Estimates for ideal, clean interfaces

According to ML-estimated r2SCAN+rVV10, RuP2(101) on top of CaS(100) has an interfacial work of separation of 0.8 J/m^2.
At the ML-estimated r2SCAN+rVV10 level, Ni(100) on top of Pd20Te7(11-20) shows an interfacial work of separation of 3.3 J/m^2.
At the ML-estimated r2SCAN+rVV10 level, RbErO2(0001) on top of NaErS2(0001) shows an interfacial work of separation of 1 J/m^2.
At the ML-estimated r2SCAN+rVV10 level, Mo(110) on top of TlInSe2(110) (remark: this method failed a lab check: work of separation) shows an interfacial work of separation of 2.3 J/m^2.
At the ML-estimated r2SCAN+rVV10 level, Pnma TiSi(001) on Fm-3m ErSb(100) shows an interfacial work of separation of 1.5 J/m^2.